Surrogate-model predictions

Formula	Functional	Remark	Work of separation [J/m²]
Fm-3m Fe3Si(110) on Im-3m W(110)	ML-predicted r2SCAN+rVV10	-	5
monoclinic V₂Se₉(110) deposited on trigonal MgO₂H₂(0001)	ML-predicted r2SCAN+rVV10	-	0.2
I-4 Cu2ZnGeTe4(001) on Pna21 BiInO3(110)	ML-predicted r2SCAN+rVV10	-	1
tetragonal InPS₄(100) deposited on trigonal La₂O₂Se(0001)	ML-predicted r2SCAN+rVV10	-	0.3
C15 LuIr₂(111) deposited on ZrSi2-type HfGe₂(010)	ML-predicted r2SCAN+rVV10	-	3.9
bcc W(110) deposited on cubic K₂O(111)	ML-predicted r2SCAN+rVV10	this method failed a lab check: work of separation	0.5
monoclinic Pt₃Si(110) deposited on cubic RuAl(111)	ML-predicted r2SCAN+rVV10	-	4.4
C49 ZrSi₂(001) deposited on trigonal SrZn₂P₂(0001)	ML-predicted r2SCAN+rVV10	this method failed a lab check: work of separation	1.2
P21 HfZrO4(001) [ferroelectric hafnia (100)] on Cmcm CsCuO(100)	ML-predicted r2SCAN+rVV10	-	1.1
cubic TmMg(110) deposited on L12 ThRh₃(100)	ML-predicted r2SCAN+rVV10	-	4.3
HfO₂(1̄11) (baddeleyite type) with a Tl(0001) overlayer	ML-predicted r2SCAN+rVV10	this method failed a lab check: a work of adhesion's change between two substrates	0.5
rhenium diboride-type ReB₂(101̄0) with a Ce(111) overlayer	ML-predicted r2SCAN+rVV10	this method has passed no lab check, and failed one on pairs that react	4.2
cubic ZrRu(110) deposited on hexagonal Mg(101̄0)	ML-predicted r2SCAN+rVV10	-	2.6
Ca(111) on NbSi2(0001) (C40 structure)	ML-predicted r2SCAN+rVV10	this method has passed no lab check, and failed one on pairs that react	2.3
P63/mmc VP(10-10) on F-43m InAs(110)	ML-predicted r2SCAN+rVV10	this method failed a lab check: work of separation	1.3
I-42d MgSiAs2(001) on P4mm PbTiO3(210)	ML-predicted r2SCAN+rVV10	-	1.3
P31c Si3N4(10-10) on P213 ZrOS(110)	ML-predicted r2SCAN+rVV10	-	2.3
β′-TaRu(101) deposited on orthorhombic V₆Si₅(110)	ML-predicted r2SCAN+rVV10	-	4.5
orthorhombic NiSi(001) deposited on orthorhombic Co₂Si(100)	ML-predicted r2SCAN+rVV10	-	4.3
tetragonal BaNb₄O₆(001) deposited on tetragonal AlGaAs₂(100) [zincblende (110)]	ML-predicted r2SCAN+rVV10	this method failed a lab check: work of separation	0.7
orthorhombic CoGe₂(201) deposited on orthorhombic Cu₃Ge(001)	ML-predicted r2SCAN+rVV10	-	2
Im-3m Li(110) on I4/mmm Sm2O2Te(103)	ML-predicted r2SCAN+rVV10	this method failed a lab check: work of separation	1.2
P21/c NdS2(100) on Pnma LaInO3(001)	ML-predicted r2SCAN+rVV10	-	1.2
α-Pt₂Si(112) deposited on TiSi₂(001) [Cmcm]	ML-predicted r2SCAN+rVV10	-	2.8